Estimated by a model fitted to DFT

A nearest-neighbor pair of an extra, interstitial Fe atom and Nb replacing an In atom in bixbyite In2O3 (space group Ia-3) was studied in ML-estimated HSE06 (remark: shallow levels aren't counted), where its (+4/+3) level measured from the valence band maximum equals 1.36 eV. Within ML-HSE06, the nearest-neighbour configuration of the I-on-O substitution and As on the O sublattice in m-HfO2 (remark: shallow levels aren't counted) is found to have a +2/0 ionization level above the VBM of 2.51 eV. Within ML-predicted HSE06, Br on the N site next to a H_i interstitial in wurtzite AlN (remark: shallow levels aren't counted) is found to have a transition level above valence band (+1/-1) of 5.01 eV.